Estimates, from a fitted model

Columns: ML-estimated bulk modulus [GPa]; ML-estimated Debye characteristic temperature [K]; ML-estimated isotropic shear modulus [GPa]
Cu7Sc6Tb2Te8, 68, 263, 38.6
Sr4CaZrTiN6, 90, 394, 48.4
LaFe4In12, 76, 247, 41.6
Ni4ScSb12 (Im-3, no. 204), 89, 272, 46.0
W5Tm2O13, 184, 397, 82
BPtSe, 133, 314, 63
Mn2O, 117, 441, 63
Os2Co2O7 (Fd-3m, no. 227), 215, 456, 81
Mg2BaN2, 82, 447, 59
CeGeO4, 171, 438, 64
OsAg2O4, 75, 182, 15.5
GaH3, 8.8, 257, 7.9
Pr2Ce2O7, 152, 413, 69
S3O4, 9.6, 212, 6.7
LaSb5Ir, 88, 239, 43.2
TaV2S (P63/mmc), 203, 398, 96
Li2SrMnI2O8, 53, 312, 26.5
K2MgTi2O6 (R-3m, no. 166), 89, 482, 47.9
Co4FeLa, 113, 286, 38.8
Ta2Hf, 147, 189, 44.4
KBr0.96Cl0.04, 15.4, 171, 7.7
Ta0.6W0.4B, 327, 540, 228
AlNb2B (P63/mmc, no. 194), 181, 554, 119
ZrTl3As5S13, 21.6, 188, 12.5
LaNi3AgTe5, 59, 195, 24.7
Ta3SbO10, 155, 433, 87
Pd2Mo3O, 283, 390, 104
Re3C, 394, 439, 209
SnTlLiRb4O6, 48.1, 242, 20.5
AlFe2B, 192, 614, 103
CuSb2Ir, 113, 223, 44.2
Ni3Sc2Ge, 136, 418, 70